Estimated by a model fitted to DFT

Compound & Theory & Interfacial work of separation [J/m²] \\
\hline
rhombohedral BiI$_3$ (01-12)/cubic PbS (111) stack & ML-estimated r²SCAN+rVV10 & 0.31 \\
cubic BN (110)/cubic ScPtSb (100) stack & ML-estimated r²SCAN+rVV10 & 0.93 \\